Machine-learning estimates, not calculations

| crystal | space group | case | theory | remark | result |
|---|---|---|---|---|---|
| beta-Ga2O3 | C2/m | P on O's site next to interstitial N | estimated HSE06 | shallow levels aren't counted | (4+/2+) transition level above the valence band 1.91 eV |
| monoclinic HfO2 | P21/c | Al on Hf's site next to Cu on Hf's site | ML-HSE06 | shallow levels aren't counted | (-/2-) double acceptor level above the valence band 1.41 eV |
| zinc blende gallium(III) phosphide | F-43m, No. 216 | Re_{Ga}-B_{Ga} | ML-estimated HSE06 | shallow levels aren't counted | (0/-) acceptor level above the valence band 1.85 eV |
| 3C-carborundum | - | Mg_{Si}-Au_{C} | ML-estimated HSE06 | shallow levels aren't counted | (0/-) acceptor level above the valence band 1.23 eV |
| alpha-quartz silicon dioxide | P3221, No. 154 | C_{O}-Ba_{Si} | ML-estimated HSE06 | shallow levels aren't counted | (0/-) acceptor level above the valence band 4.36 eV |
| w-aluminium nitride | - | Ti_{Al}-Mn_{Al} | ML-predicted HSE06 | shallow levels aren't counted | (-/2-) double acceptor level above the valence band 5.53 eV |
| β-trisilicon tetranitride | P63/m, No. 176 | Al_{Si}-Al_{Si} | ML-predicted HSE06 | shallow levels aren't counted | (+/0) donor level above the valence band 0.02 eV |
| indium gallium zinc oxide | P2/m, No. 10 | Mn_{Ga}-Be_{In}, an ordered alloy | surrogate HSE06 | shallow levels aren't counted | (0/-) acceptor level above the valence band 1.55 eV |
| ordered Hf0.5Zr0.5O2 | Pc, No. 7 | W_{Zr}-C_{O}, an ordered alloy | estimated HSE06 | shallow levels aren't counted | (0/-) acceptor level above the valence band 4.18 eV |
| diamond (carbon) | - | Te_{C}-N_{C} | surrogate HSE06 | shallow levels aren't counted | (+/0) donor level above the valence band 4 eV |
| hexagonal lanthanum(III) oxide | - | Ta_{La}-Mg_{La} | surrogate HSE06 | shallow levels aren't counted | (2+/+) double donor level above the valence band 0.58 eV |
| alpha-aluminium oxide | - | Cl_{i}-N_{O} | ML-estimated HSE06 | shallow levels aren't counted | (4+/2+) transition level above the valence band 0.62 eV |
| c-indium sesquioxide | - | Mg_{In}-Li_{In} | surrogate HSE06 | shallow levels aren't counted | (0/-) acceptor level above the valence band 1.24 eV |
| fluorite cerium(IV) oxide | - | Sc_{Ce}-Na_{Ce} | ML-HSE06 | shallow levels aren't counted | (0/-) acceptor level above the valence band 1.03 eV |
| rhombohedral perovskite lanthanum aluminum oxide | - | Ti_{Al}-Si_{La} | ML-HSE06 | shallow levels aren't counted | (+/-) transition level above the valence band 4.52 eV |
| hexagonal germanium oxide | - | Mg_{Ge}-I_{O} | ML-estimated HSE06 | shallow levels aren't counted | (0/-) acceptor level above the valence band 2.91 eV |
| wurtzite gallium(III) nitride | P63mc, No. 186 | v_{N}-v_{N} | surrogate HSE06 | shallow levels aren't counted | (2+/+) double donor level above the valence band 2.4 eV |
| m-zirconium oxide | - | W_{Zr}-Ge_{Zr} | estimated HSE06 | shallow levels aren't counted | (2+/+) double donor level above the valence band 3.14 eV |
| zinc-blende InP | F-43m | B on In's site next to P on In's site | ML-predicted HSE06 | shallow levels aren't counted | (2+/+) double donor level above the valence band 0.9 eV |
| gallium(III) antimonide-I | - | Si_{Sb}-Br_{Sb} | ML-estimated HSE06 | shallow levels aren't counted | (0/-) acceptor level above the valence band 0.63 eV |
| rock salt magnesia | - | N_{O}-C_{O} | surrogate HSE06 | shallow levels aren't counted | (2+/+) double donor level above the valence band 2.39 eV |
| 2H-MoS2 | P63/mmc | Cu on Mo's site next to Ta on Mo's site | ML-HSE06 | shallow levels aren't counted | (-/2-) double acceptor level above the valence band 0.67 eV |
| diamond cubic elemental silicon | - | complex of vanadium at an interstitial site and Mn at an interstitial site | ML-estimated HSE06 | shallow levels aren't counted | (2+/+) double donor level above the valence band 0.49 eV |
| rutile SnO2 | P42/mnm | In on Sn's site next to Y on Sn's site | estimated HSE06 | shallow levels aren't counted | (-/2-) double acceptor level above the valence band 1.44 eV |
| anatase titania | I41/amd, No. 141 | Zn_{Ti}-Cl_{O} | estimated HSE06 | shallow levels aren't counted | (3+/+) transition level above the valence band 1.02 eV |
| wurtzite beryllia | - | K_{i}-v_{O} | ML-estimated HSE06 | shallow levels aren't counted | (+/0) donor level above the valence band 6.7 eV |